Q: What does ML-r²SCAN give for TiPt2In7 (#139)?
A: The Debye temperature θ_D is 237 K.

Task: estimate the ML-r²SCAN result for BeCu2Pt7Rh8 (#139).
Answer: Debye temperature θ_D 361 K

Q: What does ML-r²SCAN give for Ba5Sr3Ni2P4 (#146)?
A: The Debye temperature θ_D is 196 K.

Q: What does ML-r²SCAN give for Ag2Pd3AlSi4 (#115)?
A: The Debye temperature θ_D is 306 K.

Task: estimate the ML-r²SCAN result for Sc4AgInSb2 (#166).
Answer: Debye temperature θ_D 262 K

Task: estimate the ML-r²SCAN result for V18Ga6Ag2As4P3 (#107).
Answer: Debye temperature θ_D 462 K

Task: estimate the ML-r²SCAN result for Sc12C6Zn (#204).
Answer: Debye temperature θ_D 505 K

Task: estimate the ML-r²SCAN+U result for Mg4W2O9 (#15).
Answer: Debye temperature θ_D 522 K

Task: estimate the ML-r²SCAN+rVV10 result for BaSrAuIn (#216).
Answer: Debye temperature θ_D 143 K

Task: estimate the ML-r²SCAN result for Ti4S3N (Pm-3m).
Answer: Debye temperature θ_D 598 K

Q: What does ML-r²SCAN give for MgAg6Ga (#187)?
A: The Debye temperature θ_D is 214 K.

Task: estimate the ML-r²SCAN result for LaAl12Ga2CoPt (#123).
Answer: Debye temperature θ_D 447 K

Q: What does ML-r²SCAN give for Mg2TaGa8 (P4/mmm)?
A: The Debye temperature θ_D is 242 K.

Q: What does ML-r²SCAN give for Sc3Zn2Cu3Ag (#5)?
A: The Debye temperature θ_D is 304 K.

Task: estimate the ML-r²SCAN result for Y2Sc17 (#166).
Answer: Debye temperature θ_D 354 K

Q: What does ML-r²SCAN give for YBa2 (Fd-3m)?
A: The Debye temperature θ_D is 125 K.

Q: What does ML-r²SCAN+U give for Pb(ZrS)2(PS4)2 (R3)?
A: The Debye temperature θ_D is 209 K.

Q: What does ML-r²SCAN give for Cs3AgF7 (#127)?
A: The Debye temperature θ_D is 175 K.

Q: What does ML-r²SCAN+U give for CoAl(BO3)2 (R-3)?
A: The Debye temperature θ_D is 991 K.

Task: estimate the ML-r²SCAN result for ScTi2Cu3Al3 (#38).
Answer: Debye temperature θ_D 501 K

Task: estimate the ML-r²SCAN result for Pt2TiSi (Cmcm).
Answer: Debye temperature θ_D 330 K

Q: What does ML-r²SCAN+rVV10 give for V7Te12 (#12)?
A: The Debye temperature θ_D is 221 K.

Q: What does ML-r²SCAN give for Hf10As11Pt3 (#164)?
A: The Debye temperature θ_D is 272 K.

Task: estimate the ML-r²SCAN result for Ba6Al2Ag3Sb3S3I6 (#14).
Answer: Debye temperature θ_D 175 K